Estimated by a model fitted to DFT

wurtzite AlN, complex of a vacancy on the Al site and a C_i interstitial
functional: ML-predicted HSE06
Fermi-level-dependent binding energy at the conduction band's bottom: -1.49 eV

rhombohedral LaAlO3 in R-3c, Fe on Al's site next to Ti on Al's site
functional: ML-HSE06
remark: shallow levels aren't counted
(+2/+1) level measured from the valence band maximum: 0.72 eV

sapphire (Al2O3), Ti_Al-C_i complex
functional: ML-estimated HSE06
remark: shallow levels aren't counted
depth of the +5/+3 level below the CBM: 6.56 eV

monoclinic HfO2, Ba on Hf's site next to La on Hf's site
functional: ML-predicted HSE06
remark: shallow levels aren't counted
0/-1 charge-state transition energy above the VBM: 0.93 eV

4H-SiC, In_Si-O_Si complex
functional: ML-predicted HSE06
remark: shallow levels aren't counted
transition level above valence band (+1/0): 1.09 eV

cubic InP in #216, interstitial vanadium diffusion, zinc-blende, net charge +4
functional: ML-estimated r²SCAN
migration barrier: 1.94 eV

β-Si3N4 in P63/m, manganese substituting for silicon beside carbon in place of one nitrogen atom
functional: surrogate HSE06
remark: shallow levels aren't counted
thermodynamic charge transition level (+2/+1) from the valence band: 0.4 eV

BeO in P63mc, diffusing Ge interstitials [+4], wurtzite
functional: surrogate HSE06
migration barrier: 2.68 eV

CuAu-I ordered InGaAs2, empty As lattice site and a single Br atom replacing As side by side, an ordered alloy
functional: ML-estimated HSE06
remark: shallow levels aren't counted
transition level below conduction band (+3/+1): 0.19 eV

wurtzite GaN, C_Ga-F_i pair
functional: surrogate HSE06
energy lowering upon pairing, C_Ga(+1) + F_i(0) → C_Ga–F_i(+1): 1.74 eV

Si2N2O in Cmc21, Y_Si-Cr_i pair
functional: ML-estimated HSE06
pair binding energy (Y_Si(-1) + Cr_i(-1) → Y_Si–Cr_i(-2)): -0.01 eV

HfZrO4 in Pc, Sb on Zr's site next to Zn on Zr's site, an ordered alloy
functional: ML-HSE06
remark: shallow levels aren't counted
(0/-1) level measured from the valence band maximum: 1.08 eV

alpha-quartz SiO2 in P3221, vacancy of Si next to interstitial Cu
functional: surrogate HSE06
binding energy (attraction positive) for v_Si(-4) + Cu_i(+1) → v_Si–Cu_i(-3): 5.4 eV

ceria (CeO$_{2}$), complex formed by an interstitial H atom and an interstitial vanadium atom
functional: estimated HSE06
E$_{b}$ (energy released on pairing) for neutral defects: 0.72 eV

zinc-blende GaP, complex of an As_Ga substitution and an extra, interstitial copper atom
functional: ML-predicted HSE06
pair binding energy (As_Ga(0) + Cu_i(+1) → As_Ga–Cu_i(+1)): 0.54 eV

h-BN, complex of substitutional In on the B sublattice and In on the B site
functional: ML-predicted HSE06
neutral complex dissociation energy: -0.07 eV